Surrogate-model predictions

Vacancy-mediated Cl_As (V_As partner) carrying total charge +3 in zinc-blende AlAs was studied in ML-predicted HSE06, where its diffusion barrier equals 2.42 eV.
Within surrogate r2SCAN, Pt substituting Nb and migrating via a Nb vacancy in Nb (bcc) is found to have a rate-limiting migration barrier of 1.35 eV.
Within surrogate HSE06, interstitial C atoms with charge +2 in MgO [Fm-3m] (rock-salt) is found to have a long-range migration barrier of 2.47 eV.
Substitutional K on the C sublattice diffusing with a C vacancy [+1] in SiC [F-43m] (3C) was studied in ML-predicted r2SCAN, where its energy barrier for diffusion (excluding formation) equals 5.15 eV.